Machine-learning estimates for materials that may not exist

ML-r2SCAN+rVV10 with HSE06 band edges gives V(S) in S12 Se10 W7 [No. 1] (under the most favorable growth conditions for the defect) (remark: further charges may be stable) a formation energy with Fermi level in mid gap of 1.2 eV.

ML-r2SCAN predicts that Al3Fe2Rh12W intermetallic [No. 139] has a shear modulus of 116 GPa.